CaBiSeF3 [C2] | ML-r2SCAN | valence-band hole effective mass: 1.1 mₑ
C22H13ClN2 [P-1] | ML-r2SCAN+rVV10 | valence-band hole effective mass: 6 mₑ
PdGeS₄ [C2/m, no. 12] | ML-r2SCAN+rVV10 | valence-band hole effective mass: 0.8 mₑ
Mg₃MnV₂O₆ [P2/m, no. 10] | ML-r2SCAN+U | valence-band hole effective mass: 7 mₑ
Sr₆Ca₂Si₃CO₁₆ [P2₁/c, no. 14] | ML-r2SCAN | valence-band hole effective mass: 11 mₑ
RbCsBeBr₄ [P2₁/m, no. 11] | ML-r2SCAN+rVV10 | valence-band hole effective mass: 1.7 mₑ
Ba₂CrTaS₆ [C2/m, no. 12] | ML-r2SCAN | valence-band hole effective mass: 1.3 mₑ
Na₂YGeO₃N [Pmn2₁, no. 31] | an ML model of a calculation of effective masses (r2SCAN on HSE06's structure, without spin-orbit coupling) | avg. m_h*: 3 mₑ
KBiCr2O8 [P-3] | ML-r2SCAN | valence-band hole effective mass: 4 mₑ
MgO₂ [P1, no. 1] | ML-r2SCAN+U | valence-band hole effective mass: 4 mₑ
Cu₂W₂O₇ [P-1, no. 2] | ML-r2SCAN | valence-band hole effective mass: 6 mₑ
LaY2N3 [P-6m2] | ML-r2SCAN | valence-band hole effective mass: 0.8 mₑ
Li₄GaTeO₆ [C2, no. 5] | ML-r2SCAN | valence-band hole effective mass: 5 mₑ
C₁₂H₉ClI₂O₂Ru [P-1, no. 2] | ML-r2SCAN+rVV10 | valence-band hole effective mass: 12 mₑ
C34H32N2S2 [P-1] | ML-r2SCAN+rVV10 | valence-band hole effective mass: 7 mₑ
BaAsF5 [Pbcm] | ML-r2SCAN | valence-band hole effective mass: 6 mₑ